K0.5Na0.5TaO3/Na0.5Ag0.5TaO3 on Ba0.5Pb0.5TiO3(001)
functional: an ML model of a dielectric-dependent hybrid + SOC
remark: this method failed a lab check
hole barrier from the first layer into the second: -0.5 eV